ML SnS2/W (110) | ML-r²SCAN+rVV10 | unrelaxed work of adhesion: 7.60 J/m^2
ML Bi2Te3/Ag (111) | ML-r²SCAN+rVV10 | unrelaxed work of adhesion: 0.80 J/m^2
ML MoS2/NiTe2 | ML-r²SCAN+rVV10 | unrelaxed work of adhesion: 0.30 J/m^2
monolayer ZrS2 on Au(111) | ML-r²SCAN+rVV10 | unrelaxed work of adhesion: 0.62 J/m^2
ML PdSe2/Ga (010) | ML-r²SCAN+rVV10 | unrelaxed work of adhesion: 2.38 J/m^2
ML MoSe2/Bi (01-12) | ML-r²SCAN+rVV10 | unrelaxed work of adhesion: 0.36 J/m^2
monolayer PdSe2 on Td-WTe2 | ML-r²SCAN+rVV10 | unrelaxed work of adhesion: 0.28 J/m^2
ML MoSSe (Se side down)/Al (110) | ML-r²SCAN+rVV10 | unrelaxed work of adhesion: 0.60 J/m^2
ML h-BN/Ru (10-11) | ML-r²SCAN+rVV10 | unrelaxed work of adhesion: 0.66 J/m^2
ML PdSe2/Ti3C2Cl2 | ML-r²SCAN+rVV10 | unrelaxed work of adhesion: 0.21 J/m^2
ML WSi2N4/Td-WTe2 | ML-r²SCAN+rVV10 | unrelaxed work of adhesion: 0.27 J/m^2
ML GeSe/TiC (100) | ML-r²SCAN+rVV10 | unrelaxed work of adhesion: 0.90 J/m^2